Compound & Symmetry & Theory & Remark & Predicted energy band gap [eV] \\
\hline
CoHgCr2F8 & I-4 & ML-DFT-HSE06 & - & 3.10 \\
Ba$_2$NiPtO$_6$ & Fm$\bar{3}$m & ML-DFT-HSE06 & - & 0.00 \\
Li$_2$Sr$_2$Si$_5$O$_{13}$ & P$\bar{1}$ & ML-DFT-HSE06 & - & 6.51 \\
NiRh$_4$GaIn$_2$ & P4/mmm & ML-DFT-HSE06 & - & 0.00 \\
Sr$_2$AgPdP$_2$ & P$\bar{6}$m2 & ML-DFT-HSE06 & - & 0.00 \\
Li$_2$Ni$_3$S$_4$ & Fddd & ML-DFT-HSE06 & - & 1.74 \\
BP & F-43m & ML-GW (G₀W₀@HSE06) & - & 2.25 \\
Rb$_2$Ni$_2$CoS$_4$ & P2$_1$/m & ML-DD-RSH-CAM with spin-orbit coupling & - & 2.82 \\
IrGeSe & Pca21 & ML-DD-r2SCANH with spin-orbit coupling & - & 0.87 \\
As2TeS2 & Cm & ML-HSE06+D3 & - & 1.26 \\
La(VO)$_2$(PO$_4$)$_2$ & Fdd2 & ML-DFT-HSE06 & - & 2.88 \\
GeO (germanous oxide) & Pmna & ML-DFT-HSE06 & - & 2.45 \\
Cs$_3$Cu$_2$F$_8$ & R$\bar{3}$m & ML-DFT-HSE06 & - & 0.00 \\
NaP4S6Br & C2/m & ML-HSE06+D3 & - & 2.81 \\
AuLaAs & R3m & ML-DFT-HSE06 & - & 0.00 \\
BaMg$_2$In$_6$O$_{12}$ & P$\bar{6}$ & ML-DFT-HSE06 & - & 3.54 \\
TiSe$_2$S & P2$_1$/m & ML-DFT-HSE06 & - & 0.54 \\
Fe2TeS & P-6m2 & ML-DFT-HSE06 & - & 0.06 \\
Cu$_3$(SeO$_3$)$_2$Cl$_2$ & P$\bar{1}$ & ML-DFT-HSE06 & - & 3.17 \\
SrDyLiS3 & C2/m & ML-DFT-HSE06 & 4f levels left out & 2.58 \\
Sc4Sn2C & I-4m2 & ML-DFT-HSE06 & - & 0.00 \\
K5Cl4F & I4/mmm & ML-DFT-HSE06 & - & 6.56 \\
Sr$_2$La$_4$As$_3$O$_2$ & I4/mmm & ML-DFT-HSE06 & - & 0.00 \\
Li$_6$ScMnBiS$_8$ & P$\bar{4}$ & ML-DFT-HSE06 & - & 1.03 \\